Estimates for ideal, clean interfaces

estimated r2SCAN+rVV10 run on bcc Na(100)/cubic TiRu(100) interface finished: work of separation = 1.57 J/m²
estimated r2SCAN+rVV10 run on CsCl-type YbPd(110)/tetragonal TaP(101) interface finished: work of separation = 2.56 J/m²
estimated r2SCAN+rVV10 run on trigonal BaMg2Bi2(10-11)/tetragonal PtS(110) interface finished: work of separation = 1.36 J/m²
estimated r2SCAN+rVV10 run on hexagonal WB2(10-12)/MAX-phase Ti2GaN(0001) interface finished: work of separation = 5.28 J/m²
estimated r2SCAN+rVV10 run on bcc Li(111)/tetragonal Ti3Ge(110) interface finished: work of separation = 1.74 J/m²
estimated r2SCAN+rVV10 run on hexagonal Nb5N6(10-10)/α-CdP2(010) interface (remark: this method failed a lab check: work of separation) finished: work of separation = 2.03 J/m²
estimated r2SCAN+rVV10 run on cubic PbSe(100)/tetragonal Ba2ZnN2(001) interface finished: work of separation = 1 J/m²
estimated r2SCAN+rVV10 run on I41md TaAs(101) on Fd-3m LiZn(110) finished: work of separation = 2.28 J/m²
estimated r2SCAN+rVV10 run on hexagonal Co(10-10)/hexagonal WN(0001) interface finished: work of separation = 5.85 J/m²
estimated r2SCAN+rVV10 run on P3121 Te(10-10) on P42/mnm ZnF2(101) finished: work of separation = 0.31 J/m²
estimated r2SCAN+rVV10 run on P-3m1 Ag2F(01-11) on P42/mnm TiO2(110) (remark: this method failed a lab check: work of separation) finished: work of separation = 1.52 J/m²
estimated r2SCAN+rVV10 run on monoclinic Pt3Si(11-1)/cubic Ca(100) interface finished: work of separation = 2.9 J/m²
estimated r2SCAN+rVV10 run on chalcopyrite CuBS2(103)/rhombohedral CaCO3(0001) interface finished: work of separation = 0.76 J/m²
estimated r2SCAN+rVV10 run on tetragonal SrGa4(112)/bcc Mo(110) interface finished: work of separation = 3.03 J/m²
estimated r2SCAN+rVV10 run on Pm-3m NdCd(110) on Pnnm RuSb2(110) (remark: this method failed a lab check: work of separation) finished: work of separation = 1.87 J/m²
estimated r2SCAN+rVV10 run on cubic Ir(111)/rhombohedral RbHoSe2(10-14) interface (remark: this method failed a lab check: work of separation) finished: work of separation = 1.43 J/m²